amorphous Si63Mo37 oxynitride with 23% N was studied in ML-r²SCAN+rVV10 (remark: a learned potential made the glass), where its formation energy equals -2.29 eV/atom. amorphous Ge72Nb28 oxide was studied in ML-r²SCAN+rVV10 (remark: a learned potential made the glass), where its formation energy equals -2.06 eV/atom. Within ML-r²SCAN+rVV10, amorphous Ti52Si20Al18Zr10 oxynitride with 19% N (remark: a learned potential made the glass) is found to have a formation energy of -2.88 eV/atom. amorphous Cr92Nb8 oxynitride with 76% N was studied in ML-r²SCAN+rVV10 (remark: a learned potential made the glass), where its formation energy equals -0.86 eV/atom. Within ML-r²SCAN+rVV10, melt-quenched amorphous silicon aluminum titanium oxide (Si0.56Al0.33Ti0.11O1.835) (remark: a learned potential made the glass) is found to have a formation energy of -3.04 eV/atom. melt-quenched amorphous Ge-Al-Si-O (cation ratio Ge:Al:Si = 80:14:6) was studied in ML-r²SCAN+rVV10 (remark: a learned potential made the glass), where its formation energy equals -1.96 eV/atom. Within ML-r²SCAN+rVV10, melt-quenched amorphous C-Zr-H (41 at.% Zr and 8 at.% H, balance C, mass density 2.672 g cm⁻³) (remark: a learned potential made the glass) is found to have a formation energy of -0.24 eV/atom. Within ML-DFT (r2SCAN), a-Hf-Ti (37 at.% Ti, balance Hf) (remark: a learned potential made the glass) is found to have a formation energy of 0.11 eV/atom. Within ML-r²SCAN+rVV10, amorphous In44Ga29Zn27 oxide (remark: a learned potential made the glass) is found to have a formation energy of -1.79 eV/atom. melt-quenched amorphous ZrHfON (23.4 at.% Zr, 13.1 at.% Hf, 44.4 at.% O and 19 at.% N) was studied in ML-r²SCAN+rVV10 (remark: a learned potential made the glass), where its formation energy equals -3.05 eV/atom. melt-quenched amorphous zinc gallium oxide (Zn0.71Ga0.29O1.145) was studied in ML-r²SCAN+rVV10 (remark: a learned potential made the glass), where its formation energy equals -1.69 eV/atom. Within ML-r²SCAN+rVV10, melt-quenched amorphous LaZrON (30.8 at.% La, 8.2 at.% Zr, 58 at.% O and 3.1 at.% N) (remark: a learned potential made the glass) is found to have a formation energy of -3.58 eV/atom. amorphous Al77La23 oxynitride with 17% N was studied in ML-r²SCAN+rVV10 (remark: a learned potential made the glass), where its formation energy equals -3.00 eV/atom. Within ML-r²SCAN+rVV10, melt-quenched amorphous tin sodium silicon gallium oxide (Sn0.63Na0.2Si0.12Ga0.05O1.675) (remark: a learned potential made the glass) is found to have a formation energy of -1.95 eV/atom. Within ML-r²SCAN+rVV10, melt-quenched amorphous HfO2–SiO2–La2O3–Y2O3 (57.3 mol% HfO2, 30.3 mol% SiO2, 7.9 mol% La2O3, 4.5 mol% Y2O3) (remark: a learned potential made the glass) is found to have a formation energy of -3.55 eV/atom. melt-quenched amorphous B:H (5 at.% H, mass density 2.351 g cm⁻³) was studied in ML-r²SCAN+rVV10 (remark: a learned potential made the glass), where its formation energy equals 0.23 eV/atom. Within ML-DFT (r2SCAN), melt-quenched amorphous Zr-N (24 at.% N, balance Zr) (remark: a learned potential made the glass) is found to have a formation energy of -0.75 eV/atom. melt-quenched amorphous P-B-Si (31 at.% B and 18 at.% Si, balance P) was studied in ML-DFT (r2SCAN) (remark: a learned potential made the glass), where its formation energy equals -0.07 eV/atom. Within ML-r²SCAN+rVV10, melt-quenched amorphous silicon titanium lanthanum strontium oxide (Si0.48Ti0.27La0.14Sr0.11O1.82) (remark: a learned potential made the glass) is found to have a formation energy of -3.24 eV/atom. melt-quenched amorphous Sb-Se-As (43 at.% Se and 6 at.% As, balance Sb) was studied in ML-r²SCAN+rVV10 (remark: a learned potential made the glass), where its formation energy equals -0.08 eV/atom. amorphous Sr63Ca37 oxide was studied in ML-r²SCAN+rVV10 (remark: a learned potential made the glass), where its formation energy equals -2.86 eV/atom. a-Ta-B-Si (18 at.% B and 13 at.% Si, balance Ta) was studied in ML-DFT (r2SCAN) (remark: a learned potential made the glass), where its formation energy equals -0.21 eV/atom. Within ML-r²SCAN+rVV10, amorphous Ge9S76Se15 (remark: a learned potential made the glass) is found to have a formation energy of 0.00 eV/atom. Within ML-DFT (r2SCAN), amorphous Co46Nb19Ni17Si18 (remark: a learned potential made the glass) is found to have a formation energy of -0.17 eV/atom. Within ML-r²SCAN+rVV10, amorphous Si79N21 at 2.263 g/cm³ (remark: a learned potential made the glass) is found to have a formation energy of -0.12 eV/atom. amorphous Zr59Bi23Ti18 oxide was studied in ML-r²SCAN+rVV10 (remark: a learned potential made the glass), where its formation energy equals -3.14 eV/atom. Within ML-r²SCAN+rVV10, melt-quenched amorphous GaBaSnON (27.9 at.% Ga, 10.7 at.% Ba, 4.3 at.% Sn, 49.1 at.% O and 8 at.% N) (remark: a learned potential made the glass) is found to have a formation energy of -2.04 eV/atom. Within ML-r²SCAN+rVV10, amorphous Ni52Ca25Al23 oxide (remark: a learned potential made the glass) is found to have a formation energy of -2.39 eV/atom. melt-quenched amorphous S-Ge-Te-Se (26 at.% Ge, 17 at.% Te and 15 at.% Se, balance S) was studied in ML-r²SCAN+rVV10 (remark: a learned potential made the glass), where its formation energy equals -0.18 eV/atom. melt-quenched amorphous Te-Ge-Se-Si (28 at.% Ge, 16 at.% Se and 11 at.% Si, balance Te) was studied in ML-r²SCAN+rVV10 (remark: a learned potential made the glass), where its formation energy equals -0.03 eV/atom. melt-quenched amorphous lead zirconium tantalum oxide (Pb0.46Zr0.42Ta0.12O1.6) was studied in ML-r²SCAN+rVV10 (remark: a learned potential made the glass), where its formation energy equals -2.69 eV/atom. melt-quenched amorphous titanium zirconium hafnium tantalum oxide (Ti0.47Zr0.32Hf0.16Ta0.05O2.025) was studied in ML-r²SCAN+rVV10 (remark: a learned potential made the glass), where its formation energy equals -3.48 eV/atom.